Predictions of a model fitted to DFT for possibly hypothetical materials (not calculations)

We ran ML-r2SCAN+rVV10 on a neutral C monovacancy in C10H14N2O2S (I-4m2, #119) (C-rich) and found that its energy of formation is 0.2 eV.

When a neutral Dy monovacancy in CaDy2S4 (Pnma, #62) (Dy-rich) is calculated with ML-r2SCAN, the energy of formation is 9.5 eV.

When a neutral Mg vacancy in MgGe7Se8 (F-43m) (Mg-rich) is calculated with ML-r2SCAN, the energy of formation is 2.6 eV.

We ran ML-r2SCAN+U on a neutral O monovacancy in Fe6GeO8 (R-3, #148) (O-rich) and found that its energy of formation is 4.3 eV.

We ran ML-r2SCAN on a neutral Ba vacancy in Ba2ScZn4 (I4/mmm) (Ba-rich) and found that its energy of formation is 1.8 eV.

When a neutral Zr monovacancy in Zr6Ir7In16 (Fm-3m, #225) (Zr-rich) is calculated with ML-r2SCAN, the energy of formation is 1.6 eV.

We ran ML-r2SCAN+rVV10 on a neutral S monovacancy in Ag2ZnSiS4 (P1, #1) (S-rich) and found that its energy of formation is 2.5 eV.

When a neutral Nd vacancy in BaNdGaO4 (I4mm) (Nd-rich) is calculated with ML-r2SCAN, the energy of formation is 12.5 eV.

When a neutral Ag monovacancy in Al2Ga5Ag2Hg2SbTe8 (P1, #1) (Ag-rich) is calculated with ML-r2SCAN+rVV10, the energy of formation is 0.4 eV.

When a neutral B vacancy in LiSiBO4 (I-4) (B-rich) is calculated with ML-r2SCAN+U, the energy of formation is 11.7 eV.

We ran ML-r2SCAN on a neutral O monovacancy in tetragonal HfO2 (O-rich) and found that its energy of formation is 6.5 eV.

We ran ML-r2SCAN on a neutral Cu monovacancy in PtInCu (F-43m, #216) (Cu-rich) and found that its energy of formation is 0.3 eV.

When a neutral O vacancy in NaLi5O3 (P4/nmm) (O-rich) is calculated with ML-r2SCAN, the energy of formation is 6.7 eV.

We ran ML-r2SCAN on a neutral O monovacancy in PdIrTeO6 (P-31c, #163) (O-rich) and found that its energy of formation is 2.6 eV.

When a neutral Cr monovacancy in CrRu3Ga2 (P4/mmm, #123) (Cr-rich) is calculated with ML-r2SCAN, the energy of formation is 2.2 eV.

When a neutral In vacancy in Dy2In3Ag2Te4Se (Cmcm) (In-rich) is calculated with ML-r2SCAN, the energy of formation is 0.1 eV.

We ran ML-r2SCAN on a neutral S monovacancy in SrAg2TiS4 (I-42m, #121) (S-rich) and found that its energy of formation is 2.5 eV.

When a neutral O vacancy in Hf5Ti7O24 (Pc) (O-rich) is calculated with ML-r2SCAN, the energy of formation is 5.4 eV.

When a neutral Mo vacancy in MgMoO4 (P2/c) (Mo-rich) is calculated with ML-r2SCAN+U, the energy of formation is 13.3 eV.

We ran ML-r2SCAN on a neutral Pt monovacancy in Sc5HfPt4 (C2/m, #12) (Pt-rich) and found that its energy of formation is 3.0 eV.

We ran ML-r2SCAN on a neutral Nb monovacancy in Nb7AlCu7GeIr16 (R-3m, #166) (Nb-rich) and found that its energy of formation is 2.5 eV.

We ran ML-r2SCAN on a neutral O vacancy in Rb2HfO3 (Cmcm) (O-rich) and found that its energy of formation is 6.3 eV.

We ran ML-r2SCAN+rVV10 on a neutral Bi monovacancy in AgBi (Fm-3m, #225) (Bi-rich) and found that its energy of formation is 0.6 eV.

We ran ML-r2SCAN on a neutral N vacancy in Nb2CN (R32) (N-rich) and found that its energy of formation is 2.1 eV.

When a neutral B vacancy in SrFe2O(BO3)2 (R-3c) (B-rich) is calculated with ML-r2SCAN, the energy of formation is 8.9 eV.

We ran ML-r2SCAN on a neutral Ru monovacancy in In2RuO5 (C2/m, #12) (Ru-rich) and found that its energy of formation is 3.8 eV.

We ran ML-r2SCAN+rVV10 on a neutral Sb vacancy in SrAgSb (P63/mmc) (Sb-rich) and found that its energy of formation is 3.6 eV.

When a neutral Ru monovacancy in TaRuPd (P4/nmm, #129) (Ru-rich) is calculated with ML-r2SCAN, the energy of formation is 2.1 eV.

When a neutral La monovacancy in LaPrBiPb (F-43m, #216) (La-rich) is calculated with ML-r2SCAN, the energy of formation is 2.6 eV.

We ran ML-r2SCAN on a neutral O monovacancy in double perovskite Sr2CaIrO6 (O-rich) and found that its energy of formation is 3.5 eV.

We ran ML-r2SCAN on a neutral Mn vacancy in Er3Mn2Co7 (P4) (Mn-rich) and found that its energy of formation is 1.6 eV.

When a neutral Cs monovacancy in CsHg (P-1, #2) (Cs-rich) is calculated with ML-r2SCAN, the energy of formation is 1.2 eV.